At 300 K, Dy1 H3 has an ML-estimated electronic permittivity of 6.8. At 300 K, Ca12 O29 Zn17 has an ML-estimated elastic constant C11 of 189 GPa. At 300 K, Ga1 Ta3 has an ML-estimated workfunction of 4.03 eV. At 300 K, BeGeAs2 has an ML-estimated Debye temperature θ_D of 431 K.